Properties predicted by machine learning for materials that may not exist (not first-principles results).

With ML-r2SCAN meta-GGA, we obtain for Rb3SiF7 in P4/mbm, no. 127 a basal-plane hole effective mass of 5.8 m_e.

Calculations on Cs2K2TeSe in P3m1, no. 156 with ML-r2SCAN+rVV10 yield a Pugh's ratio B/G of 2.33.

With ML-r2SCAN shifted to the HSE06 gap, we obtain for KBPtF6 in Cm, no. 8 an energy at which direct absorption first reaches 10 per micrometre of 5.35 eV.

Calculations on RbGa3S5 in P21/c, no. 14 with ML-r2SCAN+rVV10 yield a D_calc of 3.44 g/cm3.

Calculations on cesium calcium hydride in Pm-3m, no. 221 with ML-r2SCAN meta-GGA yield a hole DOS effective mass of 3.73 m_e.

With ML-r2SCAN meta-GGA, we obtain for La2ZrCuZn4 in I4/m a (ρλ)_max (worst transport axis) of 25.3 ×10⁻¹⁶ Ω m².

With ML-r2SCAN meta-GGA, we obtain for Y3Zr3MnRh2 in P-62m, no. 189 an E_coh of 5.20 eV per atom.

With ML-r2SCAN meta-GGA, we obtain for Ba2Be6Ge7As3P11 in Pc, no. 7 an electron polaron effective mass of 0.403 m_e.